compound & symmetry & case & method & remark & result \\
\hline
SI$_2$O$_6$ & C2/c, #15 & H at an interstitial site & ML-r2SCAN+rVV10 with HSE06 band edges & further charges may be stable & (+/0) defect level above the top of the valence band 2.0 eV \\
Y$_2$NiSi & P2$_1$/m, #11 & - & ML-r2SCAN & - & Drude plasma energy ħΩ_p 2.0 eV \\
largely disordered AlPd/a-Al$_2$O$_3$ gate stack, with 4.5 O/nm² at the interface & - & - & ML-r2SCAN & a learned potential made the glass; this method failed a lab check & effective gate work function φ$_m$,eff 4.4 eV \\
Ra$_2$In$_2$(Fe$_2$O$_5$)(FeO$_3$)$_2$ & P-1, #2 & - & ML-r2SCAN & without LO-TO splitting & top zone-centre optical mode 729 cm-1 \\
AgAuF5 & P-1 & - & ML-PBEsol+U & - & ε$_{inf}$ 4.5 \\
cubic SiC$_2$N$_4$ (111)/trigonal Se (10-10) heterointerface & - & - & ML-r2SCAN+rVV10 with HSE06 band edges & - & barrier height for holes going from SiC$_2$N$_4$ to Se -1.4 eV \\
Cs6K2Y2HfTe9Se12 & Pmn21 & - & ML-r2SCAN+rVV10 & - & effective hole mass 1.1 m0 \\
La$_6$NiI$_{10}$ & P-1, #2 & - & ML-r2SCAN+rVV10 & - & effective mass of electrons 1.7 m0 \\
Cs$_2$TlPb$_2$Br$_7$ & P2$_1$2$_1$2$_1$, #19 & - & ML-r2SCAN+rVV10 & - & effective hole mass 0.7 m0 \\
CaP$_2$ & P2$_1$/c, #14 & P and Ca on each other's sites, charge: 0 & ML-r2SCAN & - & total energy change on exchanging the positions of two nearby atoms 3.6 eV \\
In$_2$Ga$_6$Te$_3$S$_9$ & Aem2, #39 & Zn at the Ga position & ML-HSE06 & further charges may be stable & (0/-) defect level above the top of the valence band 0.5 eV \\
AgRhO$_2$ & R-3m, #166 & Ag and Rh on each other's sites, charge: 0 & ML-r2SCAN & - & total energy change on exchanging the positions of two nearby atoms 3.7 eV \\